Formula	Symmetry	Method	Result
Rb2ZrSi2O7	P21/c	ML-r2SCAN and HSE06	electronic dielectric constant 2.81
ML MoSi2N4 on a TiS2 electrode	-	ML-r2SCAN+rVV10	rigid work of separation 0.29 J/m^2